Estimates for ideal, clean interfaces

cubic RbCaF₃ (110) covered by perovskite GdScO₃ (100) by surrogate r2SCAN+rVV10 → ideal work of separation (W_sep) 1.35 J/m2
tetragonal SrWO₄ (001) covered by cubic ScAs (100) by surrogate r2SCAN+rVV10 (remark: this method failed a lab check: work of separation) → ideal work of separation (W_sep) 1.25 J/m2
cubic LaTe (100) covered by cubic LaS (100) by surrogate r2SCAN+rVV10 → ideal work of separation (W_sep) 0.73 J/m2
hexagonal V₂AlC (0001) covered by fcc Ag (110) by surrogate r2SCAN+rVV10 → ideal work of separation (W_sep) 2.84 J/m2
cubic Rb₂Te (111) covered by hexagonal Co (0001) by surrogate r2SCAN+rVV10 (remark: this method failed a lab check: work of separation) → ideal work of separation (W_sep) 0.37 J/m2
rutile RuO₂ (110) covered by β-W (100) by surrogate r2SCAN+rVV10 → ideal work of separation (W_sep) 4.18 J/m2
cubic PbTe (110) covered by tetragonal MgH₂ (110) by surrogate r2SCAN+rVV10 → ideal work of separation (W_sep) 0.61 J/m2
hexagonal NbSi₂ (0001) covered by CsCl-type SmRh (111) by surrogate r2SCAN+rVV10 → ideal work of separation (W_sep) 3.82 J/m2
Fm-3m DyH2(111) on F-43m ScNiSb(100) by surrogate r2SCAN+rVV10 (remark: this method failed a lab check: work of separation) → ideal work of separation (W_sep) 1.62 J/m2
rhombohedral RhF₃ (011̄2) covered by orthorhombic YFeO₃ (110) by surrogate r2SCAN+rVV10 → ideal work of separation (W_sep) 2.06 J/m2
tetragonal LaOCl (001) covered by trigonal Te (101̄0) by surrogate r2SCAN+rVV10 → ideal work of separation (W_sep) 0.21 J/m2
Fm-3m Rh(110) on Fm-3m Au(111) by surrogate r2SCAN+rVV10 → ideal work of separation (W_sep) 3.1 J/m2